ML-r²SCAN gives amorphous Ni77H23 at 2.140 g/cm³ (remark: a learned potential made the glass) a static dielectric constant of 14.8. ML-r²SCAN predicts that glassy 52.7Al₂O₃-47.3CaO (mol%) (remark: a learned potential made the glass) has a static dielectric constant of 9.6. ML-r²SCAN gives glassy B₈₄N₁₀H₆ (2.191 g/cc) (remark: a learned potential made the glass) a static dielectric constant of 13.3. ML-r²SCAN gives glassy 43.1GeO₂-19.8Ta₂O₅-22.8ZrO₂-14.4HfO₂ (mol%) (remark: a learned potential made the glass) a static dielectric constant of 13.5. ML-r²SCAN predicts that glassy Al₀.₄₄Mg₀.₃₅La₀.₂₁O₀.₉₉₇N₀.₂₁₉ (remark: a learned potential made the glass) has a static dielectric constant of 13.5. ML-r²SCAN gives glassy 63.9Bi₂O₃·36.1TiO₂ (remark: a learned potential made the glass) a static dielectric constant of 28.2. ML-r²SCAN predicts that amorphous Al89La11 oxide (remark: a learned potential made the glass) has a static dielectric constant of 10.5. ML-r²SCAN gives glassy Mg₀.₉₇Ti₀.₀₃O₀.₄₉₄N₀.₃₅₈ (remark: a learned potential made the glass) a static dielectric constant of 11.7. ML-r²SCAN gives glassy 91.2MgO·3.6Sc₂O₃·5.2SiO₂ (remark: a learned potential made the glass) a static dielectric constant of 10.4. ML-r²SCAN predicts that glassy 75SnO₂·21.2Ga₂O₃·3.8In₂O₃ (remark: a learned potential made the glass) has a static dielectric constant of 13.9. ML-r²SCAN gives glassy 57TiO₂-30SiO₂-13MgO (mol%) (remark: a learned potential made the glass) a static dielectric constant of 14.5. ML-r²SCAN gives glassy 51.3Ga₂O₃·19.7In₂O₃·29.1ZnO (remark: a learned potential made the glass) a static dielectric constant of 12.8. ML-r²SCAN predicts that glassy 78PbO-22Bi₂O₃ (mol%) (remark: a learned potential made the glass) has a static dielectric constant of 20.3. ML-r²SCAN gives glassy 36.1Al₂O₃-63.9ZnO (mol%) (remark: a learned potential made the glass) a static dielectric constant of 10.0. ML-r²SCAN predicts that amorphous B19Si53N15Ta13 at 2.394 g/cm³ (remark: a learned potential made the glass) has a static dielectric constant of 18.2. ML-r²SCAN gives glassy As₃₅Te₅₁Se₁₄ (remark: a learned potential made the glass) a static dielectric constant of 23.3. ML-r²SCAN predicts that glassy 68.1Ta₂O₅·31.9TiO₂ (remark: a learned potential made the glass) has a static dielectric constant of 20.7. ML-r²SCAN predicts that glassy 52In₂O₃·37Ga₂O₃·11Al₂O₃ (remark: a learned potential made the glass) has a static dielectric constant of 13.7. ML-r²SCAN predicts that amorphous Ge22Al7Se71 (remark: a learned potential made the glass) has a static dielectric constant of 8.0. ML-r²SCAN gives glassy 98.5HfO₂·1.5Al₂O₃ (remark: a learned potential made the glass) a static dielectric constant of 19.0. ML-r²SCAN predicts that glassy 50CaO-36HfO₂-14SiO₂ (mol%) (remark: a learned potential made the glass) has a static dielectric constant of 13.7. ML-r²SCAN predicts that glassy 79.4ZnO·10.3SnO₂·7.2TiO₂·3.1Al₂O₃ (remark: a learned potential made the glass) has a static dielectric constant of 13.8. ML-r²SCAN gives glassy 29Al₂O₃-40SiO₂-31PbO (mol%) (remark: a learned potential made the glass) a static dielectric constant of 9.0. ML-r²SCAN gives glassy 50.4Al₂O₃-33.1MgO-16.5SiO₂ (mol%) (remark: a learned potential made the glass) a static dielectric constant of 8.2.